Estimates, from a fitted model

ML-estimated modulus of elasticity [GPa]:
HfBa 33.8
Ta0.23V0.77C 473
CaGa2O7Tb2 161
BaCu2O8P2 74
Hf0.42B2Nb0.58 (No. 191) 546
Pt2.3Rh1.7 279
Te3As2O11 68
FeSn8 67